Values estimated by a neural network for real and hypothetical materials.

Within ML-r²SCAN, YNiCuSn2 in I-4m2 is found to have a Debye temperature of 246 K.
Within ML-r²SCAN+rVV10, Mg5As4 in Cmce is found to have a Debye temperature of 342 K.
Within ML-r²SCAN, DySc4 in P4/mbm is found to have a Debye temperature of 289 K.
Within ML-r²SCAN, Hg2CaO4 in I41/amd is found to have a Debye temperature of 204 K.